crystal & symmetry & functional & B$_0$ [GPa] \\
\hline
CeCoGe2 & Cmcm & ML-DFT-r2SCAN & 101 \\
Cl$_{12}$Cr$_2$CsIn$_3$Ni$_2$ & C2 & ML-DFT-r2SCAN & 18.3 \\
Ca$_4$FeH$_{12}$Pd$_2$Pt & P3 & ML-DFT-r2SCAN & 67 \\
BaMg$_8$Sr$_7$Te$_{16}$ & P$\bar{1}$ & ML-DFT-r2SCAN & 33.5 \\